Estimates for ideal, clean interfaces

## Ru(0001)/Ca2Si(100)
ML-estimated r2SCAN+rVV10 results
remark: this method failed a lab check: work of separation
W_sep: 2.17 J m-2

## K(110)/rutile-type TiO2(101) stack
ML-estimated r2SCAN+rVV10 results
remark: this method failed a lab check: a work of adhesion's change between two substrates
W_sep: 0.92 J m-2